Machine-learning estimates, not calculations

* YNi$_{2}$(110) (Fd-3m)/Sr$_{2}$SnS$_{4}$(100) (Ama2) interface: ML-estimated r2SCAN+rVV10 (remark: this method failed a lab check: work of separation) interface separation energy 2.24 J m-2
* vanadium monoboride (010) (Cmcm)/BaNbO$_{3}$(111) (Pm-3m) interface: ML-estimated r2SCAN+rVV10 interface separation energy 3.05 J m-2
* cobalt monosilicide (100) (P2$_{1}$3)/molybdenum(110) (Im-3m) interface: ML-estimated r2SCAN+rVV10 interface separation energy 4.52 J m-2
* dysprosium dihydride (111) (Fm-3m)/SrSn$_{2}$As$_{2}$(0001) (R-3m) interface: ML-estimated r2SCAN+rVV10 interface separation energy 0.84 J m-2
* titanium disilicide (010) (Fddd)/barium triselenide (100) (P-42$_{1}$m) interface: ML-estimated r2SCAN+rVV10 (remark: this method failed a lab check: work of separation) interface separation energy 1.56 J m-2
* P-62m Pd2Si(0001) on Fdd2 Ba3P4(110): ML-estimated r2SCAN+rVV10 (remark: this method failed a lab check: work of separation) interface separation energy 1.42 J m-2
* Fd-3m PrPt2(111) on C2/c CaGa4O7(100): ML-estimated r2SCAN+rVV10 (remark: this method failed a lab check: work of separation) interface separation energy 3.25 J m-2
* calcium fluoride (110) (Fm-3m)/lanthanum chromite (100) (Pnma) interface: ML-estimated r2SCAN+rVV10 interface separation energy 1.23 J m-2
* lithium fluoride (100) (Fm-3m)/bismuth oxybromide (001) (P4/nmm) interface: ML-estimated r2SCAN+rVV10 interface separation energy 0.22 J m-2
* I4/m Ta4N5(100) on P42/nmc Nb4O5(101): ML-estimated r2SCAN+rVV10 interface separation energy 2.97 J m-2
* gold(110) (Fm-3m)/TcP$_{3}$(100) (Pnma) interface: ML-estimated r2SCAN+rVV10 (remark: this method failed a lab check: work of separation) interface separation energy 1.89 J m-2
* Fm-3m Li2O(111) on F-43m GaN(110): ML-estimated r2SCAN+rVV10 interface separation energy 0.91 J m-2
* Pnnm OsP2(101) on P4/nmm LaCuOSe(102): ML-estimated r2SCAN+rVV10 interface separation energy 1.21 J m-2
* gold(001)/cobalt disilicide (111): ML-estimated r2SCAN+rVV10 (remark: this method has passed no lab check, and failed one on pairs that react) work of interfacial separation per unit area 2.69 J m-2
* Ti$_{3}$InN(111) (Pm-3m)/Ru$_{5}$Si$_{3}$(010) (Pbam) interface: ML-estimated r2SCAN+rVV10 interface separation energy 4.6 J m-2
* YMg(100) (Pm-3m)/tricalcium tungstate (10-1) (P2$_{1}$/c) interface: ML-estimated r2SCAN+rVV10 (remark: this method failed a lab check: work of separation) interface separation energy 1.94 J m-2
* SrNb$_{4}$O$_{6}$(001) (P4/mmm)/Pd$_{3}$Sn(100) (Pm-3m) interface: ML-estimated r2SCAN+rVV10 interface separation energy 1.92 J m-2
* P63/mmc Mg(10-10) on Pm-3n Nb3Pt(110): ML-estimated r2SCAN+rVV10 interface separation energy 3.08 J m-2
* titanium disilicide (111) (Fddd)/barium hydride iodide (001) (P4/nmm) interface: ML-estimated r2SCAN+rVV10 (remark: this method failed a lab check: work of separation) interface separation energy 0.3 J m-2
* antimony selenide (100) (Pnma)/strontium zirconate (001) (Pnma) interface: ML-estimated r2SCAN+rVV10 interface separation energy 0.57 J m-2
* tungsten carbide (11-20) (P-6m2)/Pt$_{3}$Si(11-1) (C2/m) interface: ML-estimated r2SCAN+rVV10 interface separation energy 4.77 J m-2
* hafnium disilicide (010) (Cmcm)/nickel oxide (100) (Fm-3m) interface: ML-estimated r2SCAN+rVV10 (remark: this method failed a lab check: work of separation) interface separation energy 1.3 J m-2
* nickel carbide (10-14) (R-3c)/yttrium pyrogermanate (001) (P4$_{3}$2$_{1}$2) interface: ML-estimated r2SCAN+rVV10 (remark: this method failed a lab check: work of separation) interface separation energy 1.39 J m-2
* Cu$_{3}$Sn(001) (Pmmn)/copper indium sulfide (101) (I-42d) interface: ML-estimated r2SCAN+rVV10 (remark: this method failed a lab check: work of separation) interface separation energy 0.86 J m-2
* Pm-3m Pd3Sn(110) on R-3m TlBiTe2(10-14): ML-estimated r2SCAN+rVV10 (remark: this method failed a lab check: work of separation) interface separation energy 1.79 J m-2
* P63/mmc PtSb(10-10) on P-3m1 TiSe2(0001): ML-estimated r2SCAN+rVV10 interface separation energy 0.37 J m-2
* Ir$_{2}$Si(001) (Pnma)/ZrPtGe(001) (Pnma) interface: ML-estimated r2SCAN+rVV10 interface separation energy 3.78 J m-2
* barium orthotitanate (001) (P2$_{1}$/c)/bismuth oxysulfide (110) (Pnnm) interface: ML-estimated r2SCAN+rVV10 interface separation energy 0.87 J m-2
* tungsten disilicide (101) (I4/mmm)/magnesium germanium arsenide (100) (I-42d) interface: ML-estimated r2SCAN+rVV10 (remark: this method failed a lab check: work of separation) interface separation energy 1.63 J m-2
* VNi$_{3}$(112) (I4/mmm)/niobium(110) (Im-3m) interface: ML-estimated r2SCAN+rVV10 interface separation energy 4.8 J m-2
* tantalum diboride (10-12) (P6/mmm)/zirconium trialuminide (001) (I4/mmm) interface: ML-estimated r2SCAN+rVV10 interface separation energy 3.33 J m-2
* Ti$_{6}$Ge$_{5}$(010) (Ibam)/tin selenide (010) (Cmcm) interface: ML-estimated r2SCAN+rVV10 (remark: this method failed a lab check: work of separation) interface separation energy 1.09 J m-2